Estimated by a model fitted to DFT

| Crystal | Symmetry | System | Theory | Migration barrier [eV] |
|---|---|---|---|---|
| SnO2 | P42/mnm | Hf migration by the interstitial mechanism, rutile, charge +2 | ML-predicted DFT-r2SCAN | 1.75 |